# Output of a DFT surrogate for known or invented materials (not calculations)

Task: estimate the ML-r²SCAN result for Ag5Ga (R32).
Answer: interband ε2 (5 eV) 3.9